Surrogate-model predictions

Compound & Method & Remark & Work of separation W$_{sep}$ [J m⁻²] \\
\hline
orthorhombic FeP$_{2}$(010) deposited on α-B$_{6}$O(01$\bar{1}$2) & ML-r2SCAN+rVV10 & - & 3.7 \\
F-43m InP(110) on R-3m KPrS2(10-14) & ML-r2SCAN+rVV10 & - & 0.6 \\
CoAl(110) on Ti2N(111) (anti-rutile structure) & ML-r2SCAN+rVV10 & this method has passed no lab check, and failed one on pairs that react & 3.1 \\
P4/mcc NbTe4(110) on Fddd Sc2Se3(001) & ML-r2SCAN+rVV10 & this method failed a lab check: work of separation & 0.3 \\
film of BaNiO₃ (101̄0) on hexagonal MoTe₂ (0001) & ML-r2SCAN+rVV10 & - & 0.3 \\
La(111) in contact with Y-terminated YB$_{2}$(0001) (aluminium diboride structure) & ML-r2SCAN+rVV10 & this method has passed no lab check, and failed one on pairs that react & 1.7 \\
Ir(001) in contact with RhSi(110) (FeSi structure) & ML-r2SCAN+rVV10 & this method has passed no lab check, and failed one on pairs that react & 4.4 \\
cubic CoAl(100) deposited on cubic RuS$_{2}$(100) & ML-r2SCAN+rVV10 & this method failed a lab check: work of separation & 3.4 \\
Ir(001) in contact with PbWO$_{4}$(101) (scheelite structure) & ML-r2SCAN+rVV10 & this method failed a lab check: a work of adhesion's change between two substrates & 0.9 \\
orthorhombic W$_{2}$C(101) deposited on zircon-type TbAsO$_{4}$(100) & ML-r2SCAN+rVV10 & this method failed a lab check: work of separation & 1.8 \\
cubic HfPdSn(110) deposited on orthorhombic GeSe(100) & ML-r2SCAN+rVV10 & - & 1.3 \\
tetragonal NbTe$_{4}$(100) deposited on chalcopyrite AgAlTe$_{2}$(101) & ML-r2SCAN+rVV10 & this method failed a lab check: work of separation & 0.3 \\
Cmcm YGe(001) on Fm-3m InTe(100) & ML-r2SCAN+rVV10 & - & 1.1 \\
orthorhombic BaBr$_{2}$(001) deposited on foordite SnNb$_{2}$O$_{6}$(001) & ML-r2SCAN+rVV10 & - & 0.6 \\
B2 YAg(100) deposited on hexagonal Ru$_{7}$B$_{3}$(10$\bar{1}$0) & ML-r2SCAN+rVV10 & - & 4.6 \\
hexagonal Zr(0001) deposited on orthorhombic Si$_{2}$N$_{2}$O(110) & ML-r2SCAN+rVV10 & this method failed a lab check: work of separation & 2.7 \\